compound & symmetry & system & method & result \\
\hline
SmPd₃Sn₂ & R3m, #160 & - & ML-DFT (r2SCAN) & plasma energy ħω_p 4.14 eV \\
La3Co7B2 & R-3m & (10-14) surface & ML-DFT (r2SCAN) & workfunction 2.98 eV \\